Estimates for ideal, clean interfaces

Calculations on a Pd<sub>7</sub>Se<sub>2</sub> (001)/Hf<sub>2</sub>Ge (101) junction with ML-r2SCAN+rVV10 yield a work of separation of 3.77 J/m². With ML-r2SCAN+rVV10, we obtain for a Co<sub>2</sub>FeGa (100)/trigonal La<sub>2</sub>O<sub>3</sub> (0001) junction (remark: this method failed a lab check: work of separation) a work of separation of 1.47 J/m². Calculations on Pm-3n W(100) on Fm-3m Pb(100) with ML-r2SCAN+rVV10 yield a work of separation of 2.66 J/m². Calculations on Li(110) on SrVO3(110) (cubic perovskite structure) with ML-r2SCAN+rVV10 (remark: this method has passed no lab check, and failed one on pairs that react) yield a work of separation of 1.77 J/m². Calculations on a TiAl (110)/PdP<sub>2</sub>O<sub>6</sub> (010) junction with ML-r2SCAN+rVV10 (remark: this method failed a lab check: work of separation) yield a work of separation of 1.64 J/m². Calculations on a LaCu<sub>2</sub> (10-11)/Ho (10-10) junction with ML-r2SCAN+rVV10 yield a work of separation of 2.36 J/m². With ML-r2SCAN+rVV10, we obtain for a V<sub>3</sub>B<sub>2</sub> (110)/RbTbS<sub>2</sub> (10-14) junction (remark: this method failed a lab check: work of separation) a work of separation of 2.08 J/m². With ML-r2SCAN+rVV10, we obtain for a TmTl (110)/Sr<sub>2</sub>SnS<sub>4</sub> (100) junction (remark: this method failed a lab check: work of separation) a work of separation of 1.48 J/m². With ML-r2SCAN+rVV10, we obtain for an AgLaOS (001)/cubic ZnS (110) junction a work of separation of 0.79 J/m². Calculations on a SrZnF<sub>4</sub> (101)/SrH<sub>2</sub> (011) junction with ML-r2SCAN+rVV10 yield a work of separation of 1.49 J/m². With ML-r2SCAN+rVV10, we obtain for Fm-3m Au(110) on Pm-3m AuZn(110) a work of separation of 2.37 J/m². With ML-r2SCAN+rVV10, we obtain for a NbGa<sub>3</sub> (101)/Cr<sub>2</sub>AlC (0001) junction a work of separation of 4.31 J/m². Calculations on a PaAs (100)/Ni (100) junction with ML-r2SCAN+rVV10 yield a work of separation of 3.61 J/m². With ML-r2SCAN+rVV10, we obtain for a V<sub>5</sub>Si<sub>3</sub> (100)/Ti<sub>2</sub>InN (10-10) junction a work of separation of 2.44 J/m². Calculations on I4/mmm HfH2(112) on P21/c Pt5Se4(001) with ML-r2SCAN+rVV10 yield a work of separation of 2.62 J/m². With ML-r2SCAN+rVV10, we obtain for Pm-3m SrMnO3(110) on I4mm BaSrTi2O6(100) [perovskite (110)] a work of separation of 2.2 J/m². With ML-r2SCAN+rVV10, we obtain for a LiZnP (110)/Rb<sub>2</sub>Se (111) junction a work of separation of 0.35 J/m². Calculations on a CaHI (001)/BiOCl (001) junction with ML-r2SCAN+rVV10 yield a work of separation of 0.32 J/m². With ML-r2SCAN+rVV10, we obtain for F-43m CdS(100) on P4/nmm SrHCl(001) a work of separation of 0.57 J/m². With ML-r2SCAN+rVV10, we obtain for a BaZnF<sub>4</sub> (010)/cubic GeTe (100) junction a work of separation of 0.33 J/m². With ML-r2SCAN+rVV10, we obtain for a RbTbSe<sub>2</sub> (11-20)/CdBr<sub>2</sub> (0001) [4H polytype] junction a work of separation of 0.29 J/m². With ML-r2SCAN+rVV10, we obtain for a Hf<sub>3</sub>Te<sub>2</sub> (001)/ZrTe (11-20) junction a work of separation of 0.49 J/m². Calculations on P6/mmm ThNi2(10-10) on R-3m NaInS2(10-11) with ML-r2SCAN+rVV10 (remark: this method failed a lab check: work of separation) yield a work of separation of 1.87 J/m². Calculations on a Sc<sub>4</sub>C<sub>3</sub> (100)/ferroelectric orthorhombic ZrO<sub>2</sub> (100) junction with ML-r2SCAN+rVV10 yield a work of separation of 2.37 J/m². Calculations on a film of Au (111) on YTaO<sub>4</sub> (−111) (M′-fergusonite structure) with ML-r2SCAN+rVV10 (remark: this method failed a lab check: a work of adhesion's change between two substrates) yield a work of separation of 0.58 J/m². With ML-r2SCAN+rVV10, we obtain for Ce(001) on LiCl(110) (rock salt structure) (remark: this method failed a lab check: a work of adhesion's change between two substrates) a work of separation of 0.6 J/m². With ML-r2SCAN+rVV10, we obtain for Cmcm HfSi2(001) on Fm-3m La(110) a work of separation of 2.59 J/m². With ML-r2SCAN+rVV10, we obtain for a TaNi<sub>2</sub> (001)/NbP (001) junction a work of separation of 4.45 J/m². Calculations on a La<sub>2</sub>Si<sub>2</sub>O<sub>7</sub> (001)/CaCl<sub>2</sub> (110) junction with ML-r2SCAN+rVV10 yield a work of separation of 1.07 J/m². With ML-r2SCAN+rVV10, we obtain for a Nb<sub>3</sub>Ge (100)/ferroelectric orthorhombic HfO<sub>2</sub> (100) junction (remark: this method failed a lab check: work of separation) a work of separation of 2.53 J/m². With ML-r2SCAN+rVV10, we obtain for a FeB (110)/SrN<sub>6</sub> (011) junction (remark: this method failed a lab check: work of separation) a work of separation of 0.65 J/m². With ML-r2SCAN+rVV10, we obtain for Pnma SnSe(100) on Pbca HfO2(011) a work of separation of 0.63 J/m².